crystal & symmetry & functional & result \\
\hline
Ni$_{2}$MnO$_{2}$(InO$_{3}$) & Pbam & ML-r²SCAN+U shifted to the HSE06 gap & refractive index n (λ = 589 nm) 2.28 \\
ZnInGaSe$_{2}$S$_{2}$ & P4$_{2}$/nmc & ML-r²SCAN+rVV10 and r²SCAN & total intensity of the IR-active modes 1826 km/mol \\
SnF$_{4}$ & P3 & ML-r²SCAN and HSE06 & largest thin-film piezoelectric coefficient e$_{31}$,f 0.292 C/m2 \\
NdBiIn & P4/nmm & ML-r²SCAN+rVV10 & DOS(E$_{F}$) 0.382 per eV per atom \\
PbH$_{2}$C$_{4}$O$_{4}$ & C2/c & ML-r²SCAN shifted to the HSE06 gap & long-wavelength index of refraction 1.88 \\
Ir$_{6}$SbGe & P$\bar{6}$m2 & ML-r²SCAN+rVV10 & crystal density 18.8 g cm⁻³ \\
NaNbBiO$_{6}$ & P2$_{1}$/c & ML-r2SCAN meta-GGA & elastic tensor component C$_{12}$ 53 GPa \\
Ca$_{2}$VMo$_{4}$O$_{10}$ & P6$_{3}$/m & ML-r²SCAN+U & volume 13.0 A^3/atom \\
Ce2Gd4SrO12 & Imm2 & ML-r2SCAN meta-GGA & volume 14.4 A^3/atom \\
YBaCu & P$\bar{6}$m2 & ML-r2SCAN meta-GGA & imaginary part of the interband dielectric function at 0.75 eV 39.7 \\
ordered Mg$_{1.5}$Zn$_{1.5}$AsSe$_{5}$ & C2/c & ML-r²SCAN+rVV10 and r²SCAN & electron Fröhlich coupling constant 0.81 \\
Pb$_{2}$CaIrO$_{6}$ & C2/m & ML-r2SCAN meta-GGA & energy gain of the FM state over the most stable alternative spin configuration -25 meV per magnetic atom \\